## B2 In1 Mg1 O6 (space group R3, #146)
ML-DFT-r2SCAN results
D(EF): 0.358 per eV per atom

## Ba2SrSi6O12N2 (space group P-3)
ML-DFT-r2SCAN results
Fröhlich coupling constant α for electrons: 2.97

## VCo3 intermetallic (space group P6_3/mmc, #194)
ML-DFT-r2SCAN results
ε2 at 633 nm: 49.5

## CaHgO2 (space group R-3m), Sb on Ca's site
ML-r2SCAN, against HSE06's band edges results
energy separation between the deepest defect level and the nearest band edge: 1.19 eV

## MnPt6Au intermetallic (space group P4/mmm, #123)
ML-DFT-r2SCAN results
stiffness matrix element C33: 292 GPa

## Fe3IrMo3Ge2 (space group P-62m)
ML-DFT-r2SCAN results
density of states at the Fermi level with spin-orbit coupling: 0.70 per eV per atom

## Na3 Nd3 O12 Te2 (space group P-4, #81)
ML-DFT-PBEsol results
modulus of elasticity: 132 GPa

## CaSc2MgAl4 intermetallic (space group R3m, #160)
ML-DFT-r2SCAN results
reflectance (λ = 633 nm): 57.6 %